Surrogate-model predictions for possibly hypothetical materials (not simulated directly):

Sr3Gd2O6 (P21/m) by ML-r²SCAN => r2SCAN band gap without spin-orbit coupling 3.47 eV